At the ML-r²SCAN level, Rh2AsO6 in Pnnm shows a free-carrier plasma frequency of 1.21 eV. According to ML-r²SCAN+rVV10, monolayer WSi2N4 on Ti3C2Cl2 has an unrelaxed work of adhesion of 0.30 J/m2. At the ML-r²SCAN+rVV10 level, CsKHfSe3 in C2/c shows an effective mass of electrons of 1.21 mₑ. According to ML-r²SCAN with hybrid band edges, the a-TiO2–3C-SiC interface (remark: a learned potential made the glass; this method failed a lab check) has a CBM of TiO2 relative to 3C-SiC of 0.71 eV.